Output of a DFT surrogate for known or invented materials (not first-principles results):

We ran ML-r2SCAN meta-GGA on the CoTi–SiO2 interface (remark: a learned potential made the glass; this method failed a lab check) and found that its effective gate work function φm,eff is 3.7 eV.
When the Mo3Ir–HfO2 interface is calculated with ML-r2SCAN meta-GGA (remark: a learned potential made the glass; this method failed a lab check), the effective gate work function φm,eff is 4.0 eV.
We ran ML-r2SCAN meta-GGA on crystalline HfWC2 on amorphous HfSiO4 (remark: a learned potential made the glass; this method failed a lab check) and found that its effective gate work function φm,eff is 4.3 eV.
When the Ta3Lu–SiO2 interface is calculated with ML-r2SCAN meta-GGA (remark: a learned potential made the glass; this method failed a lab check), the effective gate work function φm,eff is 3.5 eV.